Properties predicted by machine learning for materials that may not exist (not calculations)

We ran ML-r2SCAN+U on Ac₄VSb₄Pt₇O₃₂ in Pm and found that its bulk modulus is 145 GPa. We ran ML-r²SCAN on TmBe₃Ni₈Rh₁₀ intermetallic in I4/mmm and found that its bulk modulus is 210 GPa. When Zr₆RuIn₂ intermetallic in P3̄1m is calculated with ML-r²SCAN, the bulk modulus is 105 GPa. When Ni5Pd7 in C2/m is calculated with ML-r²SCAN, the bulk modulus is 181 GPa. We ran ML-r²SCAN on V₂Co₂Pt intermetallic in I4/mmm and found that its bulk modulus is 213 GPa. When InLuSb₂ (indium lutetium antimonide) in Pmn2₁ is calculated with ML-r2SCAN+rVV10, the bulk modulus is 55 GPa. We ran ML-PBEsol on BeCu4W7O17 in C2/m and found that its bulk modulus is 171 GPa. When Y₅AlGe₂ (yttrium aluminum germanide) in I4/mcm is calculated with ML-r²SCAN, the bulk modulus is 64 GPa. We ran ML-r²SCAN on CsBeF₃ (cesium beryllium fluoride) in Pnma and found that its bulk modulus is 21.5 GPa. When Mg2CrTaO6 in P21/m is calculated with ML-r2SCAN+U, the bulk modulus is 191 GPa. When Ca₄Ta₂Tl₂Sb₂O₁₇ in Ccc2 is calculated with ML-r²SCAN, the bulk modulus is 142 GPa. We ran ML-r²SCAN on BaSr4Ga2 in Cmmm and found that its bulk modulus is 17.4 GPa.